Surrogate-model predictions

crystal, symmetry, system, functional, result
4H-SiC, -, N atom at an interstitial site beside a F interstitial, ML-predicted HSE06, fixed-charge binding energy for F_i(-1) + N_i(+1) → F_i–N_i(0) 1.81 eV
wurtzite GaN, -, P on the N sublattice and interstitial Cu on neighbouring sites, ML-predicted HSE06, binding energy (positive if they attract) (between neutral defects) 0.31 eV
diamond cubic Si, Fd-3m, Se on the Si sublattice with the Ta_Si substitutional defect as its nearest neighbour, ML-predicted HSE06, pair binding energy (Se_Si(0) + Ta_Si(0) → Se_Si–Ta_Si(0)) 1.17 eV
monoclinic HfO2, -, Y-on-Hf substitution immediately neighbouring Na at an interstitial site, estimated HSE06, defect-pair binding energy for Y_Hf(-1) + Na_i(-1) → Y_Hf–Na_i(-2) 0.02 eV